According to ML-r2SCAN, quasi-harmonic to first order, Si7Mo2Pd6 (space group Cmmm) has an α_V/3 at 300 K (r2SCAN) of 9.8 ppm/K.

At the ML-r2SCANh level, Mg2Sc2O5 (space group Cm) shows a static relative permittivity of 14.1.

At the ML-r2SCAN level, a dilute Ti solute in Hf (space group P63/mmc) shows a solution energy relative to the elemental solute of 0.21 eV.

At the ML-r2SCAN level, MgBe2F6(111) surface (space group C2/c, #15) (from the bulk band edges) shows an ionization potential (IP) of 10.27 eV.

At the ML-r2SCAN with HSE06 band edges level, Ta3Au on c-BN(110) (remark: this method failed a lab check) shows a barrier height Φ_Bn of 3.05 eV.

At the ML-r2SCAN+rVV10 with HSE06 band edges level, CrN(100) (Fm-3m) contacted by TiGa3(001) (I4/mmm) (remark: this method failed a lab check) shows a barrier height Φ_Bn of 0.41 eV.

According to ML-r2SCAN, Ti7AgPd8Pt32 (space group P-3m1, #164) has an unscreened plasma frequency of 3.07 eV.

At the ML-r2SCAN level, the (001) face of titanium digermanide (TiGe2) (space group P4/nmm, #129) shows a work function φ of 4.40 eV.

According to ML-r2SCAN, crystalline ZnN on amorphous HfO2 (remark: a learned potential made the glass) has an ideal work of separation with unrelaxed surfaces of 1.75 J/m2.

According to ML-r2SCAN+rVV10, PaP2S7(111) surface (space group Fddd, #70) (from the bulk band edges) has an ionization potential (IP) of 5.58 eV.

According to ML-r2SCAN+rVV10, In2Ge2O7(110) (C2/m)/HfO2(100) (Pca21) (remark: this method failed a lab check) has a separation work of 1.96 J/m2.

At the ML-r2SCAN level, BaHf(OH)6 (space group P21/c, #14) shows a hole effective mass m_h* of 6.6 m_0.

According to ML-r2SCAN+rVV10 with HSE06 band edges, Al(111) in contact with LiNbO3(11−20) (lithium niobate type) has a barrier height Φ_Bn of 0.59 eV.

At the ML-r2SCAN level, Mg2Hf3Si2 (space group Cmmm, #65) shows an unscreened plasma frequency of 3.51 eV.

At the ML-r2SCAN+rVV10 level, PdS2 (space group C2/m) shows a formation enthalpy of -0.26 eV atom⁻¹.

According to ML-r2SCAN+rVV10, monolayer SnSe2 on Zn(0001) has a work of separation without relaxation of 0.65 J/m2.

According to ML-r2SCAN with HSE06's shift, amorphous Sb39Ge13Se28Te20 (remark: a learned potential made the glass; this method failed a lab check) has an estimated Tauc-plot optical bandgap of 0.65 eV.

According to ML-r2SCAN, Ca2Al3CuGe3 (space group C2221, #20) has a modulus of elasticity in shear of 43.7 GPa.

According to ML-r2SCAN, HgB4O6F2 (space group P-1, #2) has an electron effective mass of 1.03 m_0.

At the ML-r2SCAN+D3 level, Ge23Si4Te52Se21 glass (at.%) (remark: a learned potential made the glass) shows an energy of formation of -0.02 eV atom⁻¹.

At the ML-r2SCAN+rVV10 level, Si0.36Al0.35Hf0.29O0.13N1.13 glass (remark: a learned potential made the glass) shows a formation energy E_f of -1.54 eV atom⁻¹.

At the ML-HSE06 level, AgTh2Nb3O12(001) surface (space group C2/c, #15) (from the bulk band edges) shows an ionization potential (IP) of 7.65 eV.

According to ML-r2SCAN+rVV10, MgO–SnO2–Al2O3 glass (68.8 mol% MgO, 25.4 mol% SnO2, 5.8 mol% Al2O3) (remark: a learned potential made the glass) has a density (d) of 4.24 g/cc.

At the ML-r2SCAN level, Ag2Mg11S12 (space group P-3m1) shows a B_0 of 80 GPa.